Estimated by a model fitted to DFT

Within ML-r²SCAN+rVV10, P42/mnm TiO2(110) on Pm-3m BaZrO3(110) is found to have a work of interfacial separation of 1.05 J m-2.
an Os (0001)/SrMoO3 (110) stack was studied in ML-r²SCAN+rVV10 (remark: this method has passed no lab check, and failed one on pairs that react), where its work of separation (WoS) equals 2.32 J m-2.
Within ML-r²SCAN+rVV10, a trigonal SrZn2P2 (0001)/orthorhombic RuGa2 (001) junction is found to have a work of interfacial separation of 1.61 J m-2.
a trigonal Ag2F (01-11)/hexagonal GaS (0001) junction was studied in ML-r²SCAN+rVV10 (remark: this method failed a lab check: work of separation), where its work of interfacial separation equals 0.52 J m-2.
Within ML-r²SCAN+rVV10, a hexagonal Er (10-10)/monoclinic Nb6C5 (021) junction is found to have a work of interfacial separation of 3.84 J m-2.
Within ML-r²SCAN+rVV10, a cubic AlP (100)/cubic BeS (100) junction is found to have a work of interfacial separation of 1.48 J m-2.
a cubic Co (110)/hexagonal Ti3Se4 (10-10) junction was studied in ML-r²SCAN+rVV10, where its work of interfacial separation equals 2.32 J m-2.
a cubic ZrRu (100)/cubic Na2Se (111) junction was studied in ML-r²SCAN+rVV10 (remark: this method failed a lab check: work of separation), where its work of interfacial separation equals 1.02 J m-2.
Within ML-r²SCAN+rVV10, a tetragonal SrZnF4 (101)/trigonal Li2ZrF6 (10-10) junction is found to have a work of interfacial separation of 0.84 J m-2.
Within ML-r²SCAN+rVV10, an orthorhombic ScAlO3 (100)/rhombohedral B6P (10-11) junction is found to have a work of interfacial separation of 2.35 J m-2.
Within ML-r²SCAN+rVV10, a Rh (111)/B-terminated TaB2 (0001) stack (remark: this method has passed no lab check, and failed one on pairs that react) is found to have a work of separation (WoS) of 4.65 J m-2.
a hexagonal Ru (0001)/monoclinic Nb2Se (100) junction was studied in ML-r²SCAN+rVV10, where its work of interfacial separation equals 3.33 J m-2.
Within ML-r²SCAN+rVV10, a CoAl (110)/V2C (111) stack (remark: this method has passed no lab check, and failed one on pairs that react) is found to have a work of separation (WoS) of 3.38 J m-2.
a tetragonal TiAl3 (101)/orthorhombic MoO3 (100) junction was studied in ML-r²SCAN+rVV10 (remark: this method failed a lab check: work of separation), where its work of interfacial separation equals 2.88 J m-2.
a cubic LaBi (100)/cubic YZn (110) junction was studied in ML-r²SCAN+rVV10, where its work of interfacial separation equals 1.44 J m-2.
Within ML-r²SCAN+rVV10, an orthorhombic PdGe (111)/hexagonal Ho (10-11) junction is found to have a work of interfacial separation of 3.6 J m-2.
Within ML-r²SCAN+rVV10, a cubic GaAs (100)/rhombohedral SrCN2 (01-12) junction is found to have a work of interfacial separation of 0.76 J m-2.
Within ML-r²SCAN+rVV10, a cubic Ni (111)/cubic TiIr3 (110) junction is found to have a work of interfacial separation of 4.4 J m-2.
Within ML-r²SCAN+rVV10, a cubic TiTc (111)/cubic Pd13Te3 (111) junction is found to have a work of interfacial separation of 5.08 J m-2.
Within ML-r²SCAN+rVV10, P4/mmm FeNi(001) on Fd-3m LaRu2(110) is found to have a work of interfacial separation of 3.96 J m-2.
a cubic ThO2 (110)/orthorhombic Ca2SnO4 (101) junction was studied in ML-r²SCAN+rVV10, where its work of interfacial separation equals 1.41 J m-2.
Within ML-r²SCAN+rVV10, an orthorhombic SrNbO3 (010)/orthorhombic BaZnOS (010) junction (remark: this method failed a lab check: work of separation) is found to have a work of interfacial separation of 0.88 J m-2.
a Ni (001)/HfSiO4 (101) stack was studied in ML-r²SCAN+rVV10 (remark: this method failed a lab check: a work of adhesion's change between two substrates), where its work of separation (WoS) equals 1.52 J m-2.
a hexagonal YSi2 (11-20)/cubic NiSi2 (111) junction was studied in ML-r²SCAN+rVV10, where its work of interfacial separation equals 1.5 J m-2.